Approximate values: calculated results with some random noise added.

We consider Mg in place of Ge at the interface of GaAs on Ge(110) (1.46×10¹⁴ per cm²), for which the approximate HSE06 hybrid DFT segregation energy relative to bulk germanium is about -0.4 eV.
The approximate PBE0 value of the pairing energy for Si_In^{•} + F_i′ ⇌ (Si_In-F_i)^{×} (energy released on pairing) for silicon on the indium site paired with fluorine at an interstitial site in cubic In2O3 (remark: Si_In–F_i(0) is lower with its parts further apart; Si_In–F_i can rearrange into a lower defect; F_i can rearrange into a lower defect) is 0.45 eV.
In the approximate HSE06 + spin-orbit coupling description of AlSb/InAs on In0.25Ga0.75Sb(001), the conduction-band offset (InAs minus AlSb) is about -1.6 eV.
Approximate r2SCAN meta-GGA puts the unrelaxed interfacial separation energy per unit area for Au3Ta on amorphous HfSiO4 (remark: a learned potential made the glass) at 0.2 J/m2.
For Cu(110) [Fm-3m]/FeSi(110) [P213] (remark: this method failed a lab check: a barrier's change between two metals on one substrate), the Schottky barrier height for holes expected from approximate r²SCAN+rVV10 with HSE06 band edges is about 0.55 eV.
Applied to the single-layer GaTe/NiTe2 interface, approximate r²SCAN+rVV10 gives the unrelaxed separation energy per unit area as 0.30 J/m2.
Applied to Al_Si in the film at the a-Ti0.33Si0.67/Si interface (sample 1, site 3, neighbors: 5 Ti, 2 Si), approximate HSE06 + spin-orbit coupling gives the change in electron barrier height (ΔΦB,n) as about 0.0 eV.
Next is diffusion of copper-site cobalt via copper vacancies in Cu (Fm-3m, cubic, fcc), where approximate r2SCAN meta-GGA puts the peak energy of the highest guest-atom jump at about 0.23 eV.
For a system consisting of Si0.5Ge0.5 contacted by amorphous Ti0.50(Si,Ge)0.50 (wide sample 10) with the Si atom at site 1 of plane 1 (first neighbours: 3 Ge, 1 Si) replaced by Ga, the approximate HSE06 + spin-orbit coupling segregation energy E_seg from the bulk is about -0.3 eV.
Question: For the Ru grain boundary on (11-24) with interstitial hole 3 occupied by S, what is the E_seg per defect in approximate r2SCAN meta-GGA? Answer: -2.30 eV.
We consider iron interstitial migration in HfO2 (P21/c, monoclinic, monoclinic, +3 charge state, unpaired electrons: 3) (remark: If the spin changes on the way, to 5 unpaired electrons, the barrier in r2SCAN could be as low as 3.09 eV; If the spin changes on the way, to 5 unpaired electrons, the barrier in HSE06 could be as low as 2.86 eV), for which the approximate r2SCAN meta-GGA E_mig for 3D diffusion is 3.09 eV.
Applied to diffusion of arsenic-site sulfur via arsenic vacancies in BAs (F-43m, cubic, zinc-blende, neutral) (remark: In r2SCAN the search met a form with two or more host atoms on other elements' sites, 4.0 eV under the path's top; The program warned of excitonic_instability at the lowest form or on the highest hop, so an electronic state may not be the lowest; At the highest saddle the closed shell isn't the lowest electronic state), approximate r2SCAN meta-GGA gives the E_mig for 3D diffusion as 6.65 eV.
The pairing energy for C_O^{••••••} + V_O^{••} ⇌ (C_O-V_O)^{••••••••} (energy released on pairing) for C on O's site next to a vacancy of O in monoclinic HfO2 (P21/c) (remark: C_O–v_O(+8) may not be converged; the host may rearrange around C_O(+6); C_O(+6) may not be converged), according to approximate HSE06 hybrid DFT, is -2.13 eV.
Q: What is the approximate HSE06 hybrid DFT (+2/+1) level relative to the valence band maximum for aluminum on the lanthanum site paired with zirconium on the lanthanum site in A-La2O3 (remark: the host may rearrange around Al_La–Zr_La(+2))? A: 0.70 eV.
We report the approximate HSE06 hybrid DFT pairing energy for neutral pair from neutral constituents (energy released on pairing) for cadmium on the indium site paired with sulfur on the phosphorus site in zinc-blende InP (F-43m, cubic) as about 2.4 eV.
The table lists the approximate r²SCAN+rVV10 with HSE06 band edges conduction-band offset (PtSeS minus In2Se3-tet) for PtSeS on In2Se3-tet as -1.01 eV.
[approximate HSE06 hybrid DFT] The pairing energy for neutral pair from neutral constituents (energy released on pairing) for Ge on Zr's site next to Sr on Zr's site in monoclinic ZrO2 (P21/c) (remark: the host may rearrange around Ge_Zr–Sr_Zr(0); the host may rearrange around Sr_Zr(0)) is about 1.55 eV.
According to approximate HSE06 hybrid DFT, the (+1/-1) level's depth below the conduction band minimum for copper at an interstitial site in alpha-quartz SiO2 (remark: the host may rearrange around Cu_i(-1)) equals 2.5 eV.
